Task: estimate the ML-r2SCAN meta-GGA result for Hf₂Ag₂Ru₃W₃ (Cmcm).
Answer: 650 nm reflectance 57.8 %

Q: What does ML-r2SCAN meta-GGA give for LaYLu₆ (P6̄m2)?
A: The 650 nm reflectance is 52.3 %.

Q: What does ML-r2SCAN meta-GGA give for Mo₂SbS₂ (P2₁/m)?
A: The 650 nm reflectance is 39.8 %.

Task: estimate the ML-r2SCAN meta-GGA result for Ti₅NbCo₄ (P4/mmm).
Answer: 650 nm reflectance 50.4 %